Estimated by a model fitted to DFT

- P63mc BeO(0001)B on Pm-3m SrMnO3(111): surrogate r2SCAN+rVV10 separation work 2.01 J/m2
- LiGa(110) [Fd3̄m]/TiB₂(101̄1) [P6/mmm]: surrogate r2SCAN+rVV10 separation work 2.07 J/m2